# Output of a DFT surrogate for materials that may not exist (not calculations)

Ca2MgO3 (P2_1/m) was studied in ML-r²SCAN + spin-orbit coupling, where its coefficient α of the SOC-induced valence-band spin splitting equals 0.0000 eV Å.
NaVSeO6 (P2) was studied in ML-r²SCAN + spin-orbit coupling, where its coefficient α of the SOC-induced valence-band spin splitting equals 0.0711 eV Å.
Within ML-r²SCAN + spin-orbit coupling, Cs2InF5 (Cmcm) is found to have a coefficient α of the SOC-induced valence-band spin splitting of 0.0000 eV Å.
Within ML-r²SCAN + spin-orbit coupling, V2Te9 (P-1) is found to have a coefficient α of the SOC-induced valence-band spin splitting of 0.0000 eV Å.
Within ML-r²SCAN + spin-orbit coupling, Ga2FeO4(SeO3)2 (Pnma) is found to have a coefficient α of the SOC-induced valence-band spin splitting of 0.0000 eV Å.
SrCa3ZrO6 (R-3c) was studied in ML-r²SCAN + spin-orbit coupling, where its coefficient α of the SOC-induced valence-band spin splitting equals 0.0000 eV Å.
C6H8CdN10O2 (Fdd2) was studied in ML-r²SCAN + spin-orbit coupling, where its coefficient α of the SOC-induced valence-band spin splitting equals 0.0522 eV Å.
Within ML-r²SCAN + spin-orbit coupling, CsAg2YF6 (R-3) is found to have a coefficient α of the SOC-induced valence-band spin splitting of 0.0000 eV Å.
La3OPTe2 (P222) was studied in ML-r²SCAN + spin-orbit coupling, where its coefficient α of the SOC-induced valence-band spin splitting equals 0.1100 eV Å.
Mn2SCl2 (P-3m1) was studied in ML-r²SCAN + spin-orbit coupling, where its coefficient α of the SOC-induced valence-band spin splitting equals 0.0000 eV Å.
AgScO2 (P6_3/mmc) was studied in ML-r²SCAN + spin-orbit coupling, where its coefficient α of the SOC-induced valence-band spin splitting equals 0.0000 eV Å.
Th3Ge22C2N36 (I-4) was studied in ML-r²SCAN + spin-orbit coupling, where its coefficient α of the SOC-induced valence-band spin splitting equals 0.0615 eV Å.